Surrogate-model predictions

Ti2AlC (0001)/TmOI (001) junction | surrogate r2SCAN+rVV10 (remark: this method failed a lab check: work of separation) | separation work: 1.09 J/m2
PbS (100)/Ba2MgWO6 (100) junction | surrogate r2SCAN+rVV10 | separation work: 1.23 J/m2
Fe (111)/Ge2As2Te5 (0001) junction | surrogate r2SCAN+rVV10 (remark: this method failed a lab check: work of separation) | separation work: 2.28 J/m2
TiO (20-1)/YP (100) junction | surrogate r2SCAN+rVV10 | separation work: 1.36 J/m2
ScRh3 (100)/TaIr3 (100) junction | surrogate r2SCAN+rVV10 | separation work: 7.35 J/m2
W2B (211)/AgAlO2 (10-10) junction | surrogate r2SCAN+rVV10 (remark: this method failed a lab check: work of separation) | separation work: 2.24 J/m2
ThIr5 (10-10)/TaN (10-10) (P-62m) junction | surrogate r2SCAN+rVV10 | separation work: 4.8 J/m2
V5Si3 (100)/AuZn (110) junction | surrogate r2SCAN+rVV10 | separation work: 3.25 J/m2
CoAl (110)/Hf2S (0001) junction | surrogate r2SCAN+rVV10 | separation work: 4.17 J/m2
ZrTe3 (001)/CaCl2 (110) junction | surrogate r2SCAN+rVV10 (remark: this method failed a lab check: work of separation) | separation work: 0.21 J/m2
ScSb (100)/InAs (100) junction | surrogate r2SCAN+rVV10 (remark: this method failed a lab check: work of separation) | separation work: 1.23 J/m2
CuAu (101)/V-terminated VB2 (0001) stack | surrogate r2SCAN+rVV10 (remark: this method has passed no lab check, and failed one on pairs that react) | ideal work of separation (W_sep): 4.05 J/m2
V3Sb (111)/MgAl2C2 (0001) junction | surrogate r2SCAN+rVV10 (remark: this method failed a lab check: work of separation) | separation work: 2.93 J/m2
P63/mmc Ta2GaC(0001) on P6422 TaSi2(0001) | surrogate r2SCAN+rVV10 | separation work: 5.17 J/m2
HfMo2 (110)/Pt3Ge (112) junction | surrogate r2SCAN+rVV10 | separation work: 5.49 J/m2
Na (100)/LuVO4 (110) junction | surrogate r2SCAN+rVV10 (remark: this method failed a lab check: work of separation) | separation work: 0.76 J/m2